* RbRh$_{2}$P$_{2}$ [I4/mmm]: ML-DFT (r2SCAN) Im(ε) at 633 nm 8.7
* FeSi$_{4}$As$_{4}$ [P1]: ML-DFT (r2SCAN) maximum piezoelectric strain constant in shear 3.07 pC/N
* Rb$_{3}$LaIn$_{2}$S$_{2}$O$_{4}$ [C2/m]: ML-DFT (r2SCAN) predicted volume deformation potential of the minimum direct band gap -2.53 eV
* AgMnGaTe$_{3}$ [C2/m], (1 1 $\bar{2}$) face: ML-r²SCAN+rVV10 half the trace of the surface stress tensor (tensile positive) 0.46 N/m